Surrogate-model predictions

TaS2(0001)/TiO2(101) (I41/amd) junction / estimated r²SCAN+rVV10 (remark: this method failed a lab check: work of separation) / ideal work of separation: 0.29 J/m^2
BaCu4S3(011)/Bi2Al4O9(010) junction / estimated r²SCAN+rVV10 / ideal work of separation: 0.24 J/m^2
Cr2AlC(0001)/Cr3C(010) junction / estimated r²SCAN+rVV10 / ideal work of separation: 6.03 J/m^2
F-43m AlAs(110) on Fm-3m Rb2TeCl6(110) / estimated r²SCAN+rVV10 / ideal work of separation: 0.76 J/m^2
CaCl2(010)/cubic CdSe(110) junction / estimated r²SCAN+rVV10 / ideal work of separation: 0.76 J/m^2
ZnTe(100)/Ba2ZrO4(001) junction / estimated r²SCAN+rVV10 / ideal work of separation: 0.97 J/m^2
Fd-3m ZnAl2O4(111) on Fm-3m K2Te(111) / estimated r²SCAN+rVV10 / ideal work of separation: 1.66 J/m^2
Re(0001)/cubic ZnS(100) junction / estimated r²SCAN+rVV10 (remark: this method failed a lab check: work of separation) / ideal work of separation: 2.55 J/m^2
ZrTe(10-10)/PtSn2(111) junction / estimated r²SCAN+rVV10 / ideal work of separation: 0.6 J/m^2
Nb2C(100)/Mg(10-10) junction / estimated r²SCAN+rVV10 / ideal work of separation: 2.77 J/m^2
Ti2AlN(0001)/ErMg(100) junction / estimated r²SCAN+rVV10 / ideal work of separation: 3.02 J/m^2
RbMnF3(100)/TiS2(0001) junction / estimated r²SCAN+rVV10 / ideal work of separation: 0.37 J/m^2